{"compound": "film of SrMnO3 (100) [Pm-3m] on TiPtSn (100) [F-43m]", "method": "ML-r2SCAN+rVV10 with HSE06 band edges", "valence offset (film less substrate) [eV]": -1.5}
{"compound": "film of MoS2 (0001) [P63/mmc] on Ge (110) [Fd-3m], fit 2", "method": "ML-r2SCAN+rVV10 with HSE06 band edges", "valence offset (film less substrate) [eV]": -0.8}